Values estimated by a neural network for possibly hypothetical materials.

triclinic Zn$_{4}$V$_{4}$Ba$_{3}$Cl (P-1)
functional: ML-DFT-r2SCAN
E$_{f}$: -0.32 eV atom⁻¹

monoclinic GaAgPoS (Cc), V$_{\mathrm{Ag}}^{×}$ defect, Ag-rich limit
functional: ML-r²SCAN+rVV10
formation energy: 0.31 eV

ordered Ba0.5Sr0.5CaMgP2 (Cmc21), V(Mg)⁰ center, in the magnesium-rich limit
functional: ML-r²SCAN+rVV10
formation energy: 3.54 eV

Ag (111) on BaO-terminated BaZrO$_{3}$ (001)
functional: ML-r²SCAN+rVV10
remark: this method failed a lab check
W$_{sep}$: 0.62 J m-2

Ni9AgSb7Te6S2 (Pmm2)
functional: ML-DFT-r2SCAN
predicted VBM–CBM gap: 0.00 eV

Mo$_{3}$Y electrode on a-SiO$_{2}$
functional: ML-DFT-r2SCAN
remark: a learned potential made the glass; this method failed a lab check
effective metal work function: 3.37 eV

SrYCr2As4Se (P1)
functional: ML-r²SCAN+rVV10
unscreened plasma frequency: 2.19 eV

PtAl$_{2}$/AlAs (110) contact
functional: ML-r²SCAN with HSE06 band edges
remark: this method failed a lab check
n-type barrier height: 0.91 eV

tetragonal Al$_{5}$AgTe$_{8}$ (P-42m)
functional: ML-r²SCAN+rVV10
remark: without LO-TO splitting
top zone-centre optical mode: 371 cm^-1

Ba2YGaS5 (Cmc21)
functional: ML-DFT-r2SCAN
high-frequency dielectric constant: 5.12

TiN (100)–monolayer GaSe interface
functional: ML-r²SCAN+rVV10 with HSE06 band edges
remark: this method failed a lab check
n-type barrier height: 0.26 eV

N6Ga7 (R-3m)
functional: ML-DFT-r2SCAN
incompressibility: 167 GPa

tetragonal WCaSr$_{2}$O$_{6}$ (I4/m)
functional: ML-DFT-HSE06
predicted VBM–CBM gap: 4.54 eV

NbRu3 (R-3m), (01-18) surface
functional: ML-DFT-r2SCAN
surface energy γ: 2.56 J m-2

hexagonal Ru$_{9}$Ir$_{3}$Tb$_{4}$C$_{8}$ (P6/mmm)
functional: ML-DFT-r2SCAN
intrinsic resistivity at 300 K: 70 μΩ-cm

rhombohedral CaAsS$_{3}$F (R-3)
functional: ML-DFT-r2SCAN
clamped-ion permittivity ε$_{∞}$ computed with the r2SCAN functional: 4.21

trigonal BiYTeO$_{6}$ (P-31c)
functional: ML-DFT-HSE06
predicted VBM–CBM gap: 3.67 eV

Ti (Im-3m), dilute Nb solute
functional: ML-DFT-r2SCAN
enthalpy of solution from the pure element: 0.28 eV

InAs0.75Sb0.25/ZnTe on CdSe0.75Te0.25(110)
functional: ML-HSE06 with spin–orbit coupling
remark: this method failed a lab check
conduction band lineup (ZnTe measured from InAs$_{0.75}$Sb$_{0.25}$): 1.41 eV

monoclinic Zr$_{2}$Ni$_{2}$SbPt (P2/m)
functional: ML-r²SCANh
E$_{f}$: -0.81 eV atom⁻¹

tetragonal Ga$_{3}$Pt$_{4}$AgBa$_{2}$ (P-4m2)
functional: ML-DFT-r2SCAN
incompressibility: 93 GPa

NH4Ti(Si2O4)2·2H2O (P6422)
functional: ML-r²SCAN+U+rVV10
incompressibility: 49.9 GPa

junction between KTaO$_{3}$ and SrSnO$_{3}$ on LaScO$_{3}$(001)
functional: an ML model of a dielectric-dependent hybrid with spin–orbit coupling
remark: this method failed a lab check
valence band lineup (KTaO$_{3}$ measured from SrSnO$_{3}$): 0.53 eV

rhombohedral TiNi$_{4}$Ge$_{3}$O$_{12}$ (R-3)
functional: ML-DFT-r2SCAN
effective mass (holes): 6.0 m₀

film of Bi$_{2}$Te$_{3}$ (0001) [R-3m] on Ge (111) [Fd-3m]
functional: ML-r²SCAN+rVV10
remark: this method failed a lab check
W$_{sep}$: 0.74 J m-2

melt-quenched amorphous Ag$_{12}$Sb$_{28}$Te$_{25}$Se$_{35}$ (at.%)
functional: ML-r²SCAN+rVV10
remark: a learned potential made the glass
formation energy per atom: -0.07 eV atom⁻¹

Ag$_{3}$PO$_{4}$ (110) [P-43n]/ZrO$_{2}$ (100) [P4$_{2}$/nmc] heterostructure
functional: ML-r²SCAN+rVV10 with HSE06 band edges
valence band lineup (Ag$_{3}$PO$_{4}$ measured from ZrO$_{2}$): 0.92 eV

InBi/InGaAs$_{2}$ (110) contact
functional: ML-DFT-r2SCAN
interfacial energy: 0.44 J m-2

melt-quenched amorphous In$_{2}$O$_{3}$–SnO$_{2}$–GeO$_{2}$ (37.9 mol% In$_{2}$O$_{3}$, 37.2 mol% SnO$_{2}$, 24.8 mol% GeO$_{2}$)
functional: ML-DFT-r2SCAN
remark: a learned potential made the glass
ε$_{s}$: 14.5

triclinic TiZr$_{2}$Ac$_{2}$O$_{10}$ (P1)
functional: ML-r²SCAN, quasi-harmonic to first order
direction-averaged linear expansion coefficient α$_{L}$(300 K) computed with the r2SCAN functional: 7.1 10⁻⁶/K

Pd, dilute Ga impurity
functional: ML-DFT-r2SCAN
enthalpy of solution from the pure element: -2.02 eV

BAs (110) [F-43m] contacted by TiC (100) [Fm-3m]
functional: ML-r²SCAN+rVV10 with HSE06 band edges
remark: this method failed a lab check
n-type barrier height: 1.19 eV